Machine-learning estimates, not calculations

{"compound": "Al(001)–KBr(110) interface", "method": "ML-estimated r2SCAN+rVV10", "remark": "this method failed a lab check: a work of adhesion's change between two substrates", "W_sep [J m-2]": 0.3}
{"compound": "Pm-3m AuZn(110) on P-3m1 Er2O2Se(01-11)", "method": "ML-estimated r2SCAN+rVV10", "remark": "this method failed a lab check: work of separation", "W_sep [J m-2]": 1}
{"compound": "Na(100) covered by YCo₅(0001)", "method": "ML-estimated r2SCAN+rVV10", "W_sep [J m-2]": 1.6}
{"compound": "Fd-3m LaMg2(111) on P63/mmc MoTe2(0001)", "method": "ML-estimated r2SCAN+rVV10", "remark": "this method failed a lab check: work of separation", "W_sep [J m-2]": 1.1}